- As1 Sc6 Se3 Si2 (C2/m): ML-r²SCAN ρλ along the worst axis 35.2 ×10⁻¹⁶ Ω m²